Surrogate-model predictions

- SiGe, ordered as zinc blende (the real alloy is random), F at a Si site beside C at a Si site: ML-HSE06 binding energy when E_F lies at the valence band's top 0.32 eV
- corundum (Al2O3), nearest-neighbor pair of interstitial Cl and Ge replacing an Al atom: estimated HSE06 binding energy of the neutral pair 2.31 eV
- diamond cubic Si (Fd-3m), arsenic on the silicon site paired with a palladium atom occupying a silicon site: ML-HSE06 neutral complex dissociation energy 1.06 eV
- monoclinic ZrO2, Hf substituting for Zr and a single W atom replacing Zr side by side: ML-predicted HSE06 binding energy (positive if they attract) (between neutral defects) 0.02 eV
- rock-salt MgO, Fe_i-H_i complex: ML-estimated HSE06 association energy for Fe_i(+2) + H_i(+1) → Fe_i–H_i(+3) -0.56 eV
- wurtzite AlN, complex of N substituting for Al and the K interstitial at nearest-neighbour separation: ML-estimated HSE06 Fermi-level-dependent binding energy at mid-gap 1.56 eV
- tetragonal SrTiO3, Ag on Ti's site next to B on Sr's site: ML-HSE06 defect-pair binding energy for Ag_Ti(+1) + B_Sr(+1) → Ag_Ti–B_Sr(+2) 0.76 eV
- rutile SnO2 (P42/mnm), Sc substituting for Sn in the first coordination shell of the V_Sn defect: surrogate HSE06 binding energy, neutral complex from neutral partners 1.62 eV
- In0.5Ga0.5As, with In and Ga in alternate (001) planes (the real alloy is mostly random), complex of Li on the In sublattice and a single P atom replacing Ga at nearest-neighbour separation: ML-estimated HSE06 binding energy when E_F lies at the conduction band's bottom 0.92 eV
- wurtzite BeO, nearest-neighbour configuration of the Zn-on-Be substitution and Cl substituting for O: surrogate HSE06 binding energy (positive if they attract) (Cl_O(+1) + Zn_Be(0) → Cl_O–Zn_Be(+1)) 0.38 eV
- monoclinic HfO2, aluminum replacing a hafnium atom next to a hafnium vacancy: surrogate HSE06 binding energy (positive if they attract) (between neutral defects) 1.17 eV
- β-Si3N4 (P63/m), Sc on the Si sublattice and a single Si vacancy on neighbouring sites: ML-predicted HSE06 binding energy (positive if they attract) (Sc_Si(+1) + v_Si(0) → Sc_Si–v_Si(+1)) 2.32 eV
- A-type La2O3, Al_La-W_La pair: ML-estimated HSE06 binding energy of the neutral pair 0.29 eV
- cubic diamond (C), nearest-neighbour pair of interstitial Co and N at a site normally held by C: ML-HSE06 binding energy of the pair in charge state +2 -1.23 eV
- 4H-SiC, Zn_Si-C_i pair: surrogate HSE06 association energy for Zn_Si(-2) + C_i(+1) → Zn_Si–C_i(-1) 1.93 eV
- bixbyite In2O3, H_i-Li_i complex: ML-HSE06 binding energy with pair and constituents neutral -0.22 eV
- wurtzite GaN, P_N-Zr_Ga pair: surrogate HSE06 equilibrium binding energy at the conduction band's bottom -0.21 eV
- α-quartz SiO2 (P3221), N_O substitution beside As on the O site: ML-estimated HSE06 binding energy with pair and constituents neutral 2.11 eV
- hexagonal BN, Mo at a site normally held by B next to the B_N substitutional defect: ML-HSE06 binding energy (attraction positive) for B_N(0) + Mo_B(0) → B_N–Mo_B(0) 3.97 eV
- zinc-blende GaP, F in place of one P atom beside Ag replacing a Ga atom: ML-estimated HSE06 binding energy of the pair in charge state -1 1.75 eV
- Ge-I, complex of a single Te atom replacing Ge and interstitial C at nearest-neighbour separation: ML-predicted HSE06 neutral binding energy 1.29 eV
- HfZrO4 (Pc), S_O-W_Hf pair, an ordered alloy: ML-estimated HSE06 energy gain upon S_O(+2) + W_Hf(+2) → S_O–W_Hf(+4) -0.09 eV
- α-quartz GeO2, S on O's site next to S on O's site: ML-HSE06 neutral complex dissociation energy 0.17 eV
- zinc-blende InP, complex of Mo substituting for In and an extra, interstitial N atom: ML-predicted HSE06 charge-neutral pair binding energy 1.32 eV